# Neural-network predictions for possibly hypothetical materials (not simulated directly)

Calculations on monoclinic Zn3Mg2SeS4 (space group Cm) with ML-r²SCAN+rVV10 yield a formation energy of -1.21 eV/atom.
Calculations on monoclinic LaNiO6As (space group P21/m) with ML-r2SCAN meta-GGA (remark: without LO-TO splitting) yield a highest zone-center phonon of 908 cm-1.
Calculations on tetragonal YAcSb2O8 (space group I-4) with ML-r2SCAN meta-GGA yield an electron effective mass of 0.44 m_e.
With ML-HSE06 hybrid DFT, we obtain for melt-quenched amorphous (SiO2)0.648(Y2O3)0.117(MgO)0.235 (remark: a learned potential made the glass) a predicted gap with tail states of 5.69 eV.
Calculations on the (101) facet of tetragonal HfPO4F (space group P42) (from the bulk band edges) with ML-r2SCAN meta-GGA yield an ionization potential of 9.38 eV.
With ML-r2SCAN meta-GGA, we obtain for cubic IrRhYLa (space group F-43m) a resistivity at 300 K of 14.0 μΩ cm.
With ML-r2SCAN meta-GGA, we obtain for Ir and Ti on each other's sites in orthorhombic IrTi (space group Pnma) (charge: 0) an energy to exchange two nearby atoms of 2.80 eV.
Calculations on the BaTiO3/LaAl0.75In0.25O3 heterojunction, coherently strained to (001)-oriented BaTiO3 with an ML model of a dielectric-dependent hybrid with spin–orbit coupling (remark: this method failed a lab check) yield an electron barrier from the first layer into the second of 2.69 eV.